| compound | space group | method | shear modulus [GPa] |
|---|---|---|---|
| Cs2BaInBi2 | Pmc21 | ML-r2SCAN+rVV10 | 8.3 |